Approximate values: calculated results with some random noise added.

As for Ba on Hf's site next to Mg on Hf's site in monoclinic HfO2 (P21/c) (remark: the host may rearrange around Ba_Hf–Mg_Hf(0); the host may rearrange around Ba_Hf(+1); a lower state of Ba_Hf(+1) may be missing; the host may rearrange around Mg_Hf(+2)), the E_bind (positive if bound) for Fermi level at the host's own trapped hole's level with approximate HSE06 comes out at about 0.60 eV.
For Mg on Ga's site next to a vacancy of Ga in wurtzite GaN (P63mc) (remark: Mg_Ga–v_Ga can rearrange into a lower defect), the E_bind (positive if bound) for (Mg(Ga)-V(Ga))′′ formed from Mg(Ga)′ + V(Ga)′ expected from approximate HSE06 is -0.22 eV.
Density functional theory with approximate r²SCAN puts the E_bind (positive if bound) for (O(i)-O(i))• formed from O(i)× + O(i)• for the oxygen–oxygen complex (O(i)–O(i)) in α-Al2O3 at about 0.20 eV.
The approximate r²SCAN result for the E_bind (positive if bound) for (O(N)-V(B))× formed from O(N)• + V(B)′ of the vacancy–oxygen complex (V(B)–O(N)) in BN (F-43m, #216) is 2.8 eV.
According to approximate r²SCAN, the E_bind (positive if bound) for (Cl(Se)-H(i))• formed from Cl(Se)• + H(i)× for the hydrogen–chlorine complex (H(i)–Cl(Se)) in 2H-WSe2 equals about 0.38 eV.
As for the hydrogen–carbon complex (H(i)–C(O)) in baddeleyite-type HfO2, the E_bind (positive if bound) for EF at midgap with approximate HSE06 comes out at about 1.7 eV.
Based on approximate HSE06, the E_bind (positive if bound) for (F(O)-Li(Be))• formed from F(O)• + Li(Be)× for the lithium–fluorine complex (Li(Be)–F(O)) in wurtzite BeO is estimated at 0.4 eV.
In this work, the E_bind (positive if bound) for EF at the VBM for the sodium–nitrogen complex (Na(Zn)–N(O)) in wurtzite ZnO (P63mc, #186) (remark: N_O–Na_Zn(+4) may not be converged; the host may rearrange around N_O(+3); a level of Na_Zn may be missing) at the approximate HSE06 level is 2.79 eV.
With approximate HSE06, the E_bind (positive if bound) for (C(P)-Cd(In))•• formed from C(P)′ + Cd(In)′ + 4 h⁺ for the cadmium–carbon complex (Cd(In)–C(P)) in zincblende InP (F-43m, #216) (remark: C_P–Cd_In(+2) can rearrange into a lower defect; the host may rearrange around C_P–Cd_In(+2); C_P–Cd_In can rearrange into a lower defect) is 0.59 eV.
